Approximate values from a learned model for possibly hypothetical materials (not first-principles results).

According to ML-r²SCAN shifted to the HSE06 gap, tetragonal AlSiVO6 in #102 has an ordinary refractive index at 589 nm of 2.56.

At the ML-r²SCAN level, tetragonal Ta4NbRe4 intermetallic in #139 shows an imaginary part of the interband dielectric function at 1.5 eV of 29.8.